Note: every value here is a machine-learned estimate of the named method's result; none was calculated or measured. Some random noise has been added.

What does ML-estimated r2SCAN meta-GGA give for the work of separation (relaxed, with the impurity staying on whichever surface gives the lower energy) of the TiN (001)/ilmenite-structured MgTiO<sub>3</sub> (10-14) junction incorporating 2.7e14 atoms/cm² of carbon (remark: not checked against measurements)? 0.9 J/m^2.
Checked the ML-estimated HSE06 hybrid DFT E_bind (neutral defects, isolated defects minus complex) for In on the Ga site paired with a Cl interstitial (In_{Ga}–Cl_{i}) in gallium mononitride (GaN) and got 0.6 eV.
Based on ML-estimated HSE06 hybrid DFT, the binding energy of the complex (energy released on pairing) for neutral defects for a complex of a substitutional bromine atom and a substitutional bismuth atom in germanium is estimated at 1.3 eV.
This section concerns W (110) on TaN (10-10) (tungsten carbide type) with 0.17 ML of chlorine trapped beneath the film (remark: this method has passed no lab check, and failed one on pairs that react), whose work of separation (relaxed separated slabs minus the joined interface, per unit area, with the impurity on its preferred side) in ML-estimated r2SCAN+rVV10 is 0.2 J/m^2.
The ML-estimated HSE06 hybrid DFT value of the complex binding energy (positive means attraction) for neutral defects for interstitial B next to interstitial Mo in C (Fd-3m) is about 4.2 eV.
Q: What is the ML-estimated HSE06 hybrid DFT E_b (energy released on pairing) for neutral pair from neutral constituents for Co on C's site next to vanadium on C's site in C (Fd-3m)? A: 4.03 eV.
If ML-estimated HSE06 hybrid DFT is used for a substitutional Ni impurity neighboring a substitutional Cu impurity in Ge, the resulting pair binding energy (neutral defects, positive if bound) is about 0.1 eV.
Property: relaxed separation work (lower of the values for leaving the impurity on the film or on the substrate); system: fluorite-structured CeO<sub>2</sub> (111) covered first with 10.5 atoms/nm² of boron and then with Sn (100) (remark: this method failed a lab check: a work of adhesion's change between two substrates); ML-estimated r2SCAN+rVV10 value: 0.7 J/m^2.
System: the interface between Sn (100) and FeSi-structured CoSi (110) containing 4.9 atoms of nitrogen per square nanometre (remark: this method has passed no lab check, and failed one on pairs that react); functional: ML-estimated r2SCAN+rVV10; work of adhesion (energy per area to part the interface into relaxed surfaces, leaving the impurity where the energy is lower): about 1.38 J/m^2.
In the ML-estimated r2SCAN meta-GGA description of the W_i defect located at the Si (110)/Os (hcp) boundary (remark: an idealized interface), the segregation energy per atom (most stable interface position minus a position inside the semiconductor) is -2.37 eV.
